Learned estimates of DFT results for real and hypothetical materials

| compound | space group | case | functional | remark | result |
|---|---|---|---|---|---|
| NaYCu2O4 | I4/mmm | - | ML-r²SCAN+U | - | shear modulus 75 GPa |
| Pr2BaPtO6 | P21/c | - | ML-r²SCAN+U | - | electron effective mass 2.1 m_0 |
| CdGa4As4S | R3m | Si on Ga's site | ML-DD-RSH-CAM | further charges may be stable | (0/+1) charge transition level above the VBM 1.5 eV |
| NaGaTe2 | I-42d | Si at the Ga position, in the growth regime where the defect forms most readily | ML-r²SCAN with HSE06 band edges | further charges may be stable | formation energy with the Fermi level at midgap 0.7 eV |
| PbTe (100) (Fm-3m) deposited on AlAs (110) (F-43m) | - | - | ML-r²SCAN+rVV10 | this method failed a lab check | separation work 0.4 J/m^2 |
| SrY5(100) | Cm | - | ML-r²SCAN | - | γ_surf 0.8 J/m^2 |
| a-Ge0.65Se0.19Ga0.16 | - | - | ML-r²SCAN+D3 | a learned potential made the glass | predicted electronic gap not counting tail states 1.4 eV |
| gallium (Ga) | I4/mmm | isolated Rh solute atom | ML-r²SCAN | - | enthalpy of dissolution of the solute from its elemental form -1.2 eV |